Crystal	Symmetry	Theory	Reflectance (450 nm) [%]
Ti$_2$CrRh$_5$	Pbam	ML-r²SCAN	62
Mn6AlGe	Cmmm	ML-r²SCAN	48
BaCa$_2$Sb$_9$Rh$_6$	C2/m	ML-r²SCAN	47
ScPt$_6$Mg	I$\bar{4}$	ML-r²SCAN	61
V$_4$Zn$_3$	P6/mmm	ML-r²SCAN	54
Sr$_2$Pd$_6$SnSb	R$\bar{3}$m	ML-r²SCAN	50
SmOs$_4$P$_{12}$	Im$\bar{3}$	ML-r²SCAN	44
Sr$_2$La$_3$Mg$_2$	Cmmm	ML-r²SCAN	59
Fe$_3$AlSi$_2$	Fmmm	ML-r²SCAN	44
BaY$_2$Bi$_2$	I4/mmm	ML-r2SCAN+rVV10	38
LaAu$_8$In$_4$	I4/mmm	ML-r²SCAN	63
MnPd$_5$Au$_2$	C222$_1$	ML-r²SCAN	56
LaMgZn3	Cmcm	ML-r²SCAN	59
CuTaAl2	Fm-3m	ML-r²SCAN	47
Ag$_2$Au$_9$Zn	P4/mmm	ML-r²SCAN	46
Rh$_2$In$_3$	P$\bar{3}$m1	ML-r²SCAN	40
Co2CuGa4	P4/mmm	ML-r²SCAN	42
WRh$_2$Pt$_2$	C2/m	ML-r²SCAN	67
Zr$_3$NbMn$_8$	Cm	ML-r²SCAN	52
Zr2AgAl8	P4/mmm	ML-r²SCAN	53
RhPd$_{12}$Pt$_3$	P4/mmm	ML-r²SCAN	69
Sc$_4$NiIr$_2$	R$\bar{3}$m	ML-r²SCAN	38
In$_{14}$ZrAl	Amm2	ML-r²SCAN	80
Sr$_3$Ni$_4$Sn$_4$	I$\bar{4}$3m	ML-r²SCAN	45
SrIrPdAl$_2$	P4/nmm	ML-r²SCAN	55
Si$_2$PtAl	Fm$\bar{3}$m	ML-r²SCAN	48
Pt$_{12}$In$_3$Y	P4/mmm	ML-r²SCAN	62
Y6Sc3Nb3In3Pd8	C2/m	ML-r²SCAN	48
TiRe3Ni4BiPd	P4/nmm	ML-r²SCAN	60
La$_4$GePTe$_2$	P2/m	ML-r2SCAN+rVV10	32
BaCaPtAl	R3m	ML-r2SCAN+rVV10	51
B$_4$MoPd$_3$	P4/mmm	ML-r²SCAN	51